Estimated by a model fitted to DFT

ML-estimated r2SCAN+rVV10 run on HfB₁₂ (111) on a CaHCl (001) substrate (remark: this method failed a lab check: work of separation) finished: work of interfacial separation = 0.31 J/m2
ML-estimated r2SCAN+rVV10 run on NaMgF₃ (001) on a perovskite CaSnO₃ (001) substrate finished: work of interfacial separation = 2.19 J/m2